Predictions of a model fitted to DFT for known or invented materials (not simulated directly).

When LaAg5Hg2Se2F20 (P1, triclinic) is calculated with ML-r2SCAN, the static relative permittivity is 10.2. We ran ML-r²SCAN+rVV10 on bilayer TiTe5 (remark: this method failed a lab check) and found that its work of adhesion (Wad) is 0.291 J m⁻².